Surrogate-model predictions

orthorhombic HfSi₂(010) on a trigonal Ti₃O(0001) substrate by ML-estimated r²SCAN+rVV10 → work of separation (WoS) 5.11 J m⁻²
Ba(110)/ReB₂(11−20) by ML-estimated r²SCAN+rVV10 (remark: this method has passed no lab check, and failed one on pairs that react) → interfacial cleavage energy 2.4 J m⁻²
bcc Na(100) on a C15 MgCu₂(100) substrate by ML-estimated r²SCAN+rVV10 → work of separation (WoS) 1.23 J m⁻²
P63mc GaN(11-20) on P4/nmm WO3(001) by ML-estimated r²SCAN+rVV10 → work of separation (WoS) 0.75 J m⁻²
Im-3m Li(100) on Fddd TiSi2(010) by ML-estimated r²SCAN+rVV10 → work of separation (WoS) 1.87 J m⁻²
tetragonal Hf₃Te₂(001) on a hexagonal Tm(0001) substrate by ML-estimated r²SCAN+rVV10 → work of separation (WoS) 1.68 J m⁻²
rock-salt ThSe(100) on a CsCl-type PrHg(100) substrate by ML-estimated r²SCAN+rVV10 → work of separation (WoS) 1.38 J m⁻²
orthorhombic W₂C(101) on a rhombohedral RbYS₂(0001) substrate by ML-estimated r²SCAN+rVV10 (remark: this method failed a lab check: work of separation) → work of separation (WoS) 0.41 J m⁻²
tetragonal TiAlN₂(110) [rock salt (100)] on a cubic AlAs(110) substrate by ML-estimated r²SCAN+rVV10 (remark: this method failed a lab check: work of separation) → work of separation (WoS) 0.77 J m⁻²
cubic Rb₂Se(110) on a tetragonal CuGaSe₂(110) substrate by ML-estimated r²SCAN+rVV10 → work of separation (WoS) 0.71 J m⁻²
Pm-3m Cu3Au(111) on Fm-3m Rh(100) by ML-estimated r²SCAN+rVV10 → work of separation (WoS) 3.84 J m⁻²
CoAl(110)/polar orthorhombic hafnia-type ZrO₂(110) by ML-estimated r²SCAN+rVV10 (remark: this method failed a lab check: a work of adhesion's change between two substrates) → interfacial cleavage energy 1.8 J m⁻²